Surrogate-model predictions

Task: estimate the ML-r²SCAN+rVV10 result for sodium chloride (100) deposited on RbO(001).
Answer: separation work 0.17 J/m2

Q: What does ML-r²SCAN+rVV10 give for I-43d Y2C3(110) on Fm-3m Ag(110)?
A: The separation work is 1.97 J/m2.

Task: estimate the ML-r²SCAN+rVV10 result for AlInAs<sub>2</sub>(100) [zincblende (110)] deposited on xenon(111).
Answer: separation work 0.17 J/m2

Task: estimate the ML-r²SCAN+rVV10 result for scandium monosulfide (100) deposited on iridium oxide (110).
Answer: separation work 3.83 J/m2

Q: What does ML-r²SCAN+rVV10 give for tantalum nitride (10-10) [P-6m2] deposited on tantalum arsenide (001)?
A: The separation work is 3.61 J/m2.

Task: estimate the ML-r²SCAN+rVV10 result for Im-3m Ta(111) on Pm-3m VIr3(111).
Answer: separation work 5.01 J/m2

Q: What does ML-r²SCAN+rVV10 give for barium molybdate (001) deposited on Ba<sub>2</sub>ZnN<sub>2</sub>(001)?
A: The separation work is 0.79 J/m2.

Q: What does ML-r²SCAN+rVV10 give for niobium monoboride (010) deposited on aluminum phosphide (110) (remark: this method failed a lab check: work of separation)?
A: The separation work is 2.86 J/m2.